Learned estimates of DFT results for possibly hypothetical materials (not calculations)

PbZn2S3 [Cc], interstitial S, in the growth that favours it most by ML-r²SCAN with HSE06 band edges (remark: further charges may be stable) => charge-state +2 formation energy (EF at the VB maximum) 0.76 eV
Na2S [No. 225], nitrogen atom occupying a sulfur lattice site, at the allowed chemical potentials that minimize its formation energy by ML-r²SCAN with HSE06 band edges (remark: further charges may be stable) => charge-state +2 formation energy (EF at the VB maximum) 0.72 eV
Mg2SnSe4 [No. 82], selenium vacancy, at the allowed chemical potentials that minimize its formation energy by ML-r²SCAN+rVV10 with HSE06 band edges (remark: further charges may be stable) => charge-state +2 formation energy (EF at the VB maximum) 0.35 eV
cubic CsK2Sb, iron atom occupying a potassium lattice site, at the allowed chemical potentials that minimize its formation energy by ML-r²SCAN+rVV10 with HSE06 band edges (remark: further charges may be stable) => charge-state +2 formation energy (EF at the VB maximum) 1.56 eV
MgSiN2 [No. 33], nitrogen self-interstitial, at the allowed chemical potentials that minimize its formation energy by ML-r²SCAN with HSE06 band edges (remark: further charges may be stable) => charge-state +2 formation energy (EF at the VB maximum) 3.40 eV
Ag2Al2Se3S [No. 5], selenium-on-sulfur antisite, at the allowed chemical potentials that minimize its formation energy by ML-r²SCAN with HSE06 band edges (remark: further charges may be stable) => charge-state +2 formation energy (EF at the VB maximum) 0.60 eV
SrTb2Se4 [No. 63], terbium vacancy, at the allowed chemical potentials that minimize its formation energy by ML-r²SCAN with HSE06 band edges (remark: further charges may be stable) => charge-state +2 formation energy (EF at the VB maximum) 1.56 eV
MgSiO3 [No. 148], nitrogen atom occupying an oxygen lattice site, at the allowed chemical potentials that minimize its formation energy by ML-r²SCAN with HSE06 band edges (remark: further charges may be stable) => charge-state +2 formation energy (EF at the VB maximum) -0.50 eV
Ca3Ti2O7 [No. 139], oxygen self-interstitial, at the allowed chemical potentials that minimize its formation energy by ML-r²SCAN with HSE06 band edges (remark: further charges may be stable) => charge-state +2 formation energy (EF at the VB maximum) 0.59 eV
Zn2Ge2SbP3 [No. 5], germanium-on-zinc antisite, at the allowed chemical potentials that minimize its formation energy by ML-r²SCAN with HSE06 band edges (remark: further charges may be stable) => charge-state +2 formation energy (EF at the VB maximum) 0.08 eV
spinel HgAl2S4, sulfur self-interstitial, at the allowed chemical potentials that minimize its formation energy by ML-r²SCAN with HSE06 band edges (remark: further charges may be stable) => charge-state +2 formation energy (EF at the VB maximum) 0.55 eV
Cd5TeSe4 [I-4m2], Se vacancy, in the growth that favours it most by ML-r²SCAN+rVV10 with HSE06 band edges (remark: further charges may be stable) => charge-state +2 formation energy (EF at the VB maximum) 0.04 eV
ZnGeN2 [No. 33], germanium self-interstitial, at the allowed chemical potentials that minimize its formation energy by ML-r²SCAN with HSE06 band edges (remark: further charges may be stable) => charge-state +2 formation energy (EF at the VB maximum) 3.13 eV
Ag2CdSiSSe3 [No. 8], sulfur vacancy, at the allowed chemical potentials that minimize its formation energy by ML-r²SCAN+rVV10 with HSE06 band edges (remark: further charges may be stable) => charge-state +2 formation energy (EF at the VB maximum) 1.25 eV
ScTaO4 [No. 13], nitrogen atom occupying an oxygen lattice site, at the allowed chemical potentials that minimize its formation energy by ML-r²SCAN with HSE06 band edges (remark: further charges may be stable) => charge-state +2 formation energy (EF at the VB maximum) -1.17 eV
ordered Sn0.5Ge0.5O2 [No. 141], germanium vacancy, at the allowed chemical potentials that minimize its formation energy by ML-r²SCAN with HSE06 band edges (remark: further charges may be stable) => charge-state +2 formation energy (EF at the VB maximum) 3.67 eV